# Neural-network predictions

We ran ML-RPBE on the (111) surface of LiNi2Al (P21212) and found that its E<sub>ads</sub> of OH (RPBE) is -1.05 eV.
We ran ML-r²SCAN+rVV10 with HSE06 band edges on CuGaS<sub>2</sub>(110) (I-42d) covered by BiOI(001) (P4/nmm) and found that its band offset VBM(BiOI) − VBM(CuGaS<sub>2</sub>) is -1.11 eV.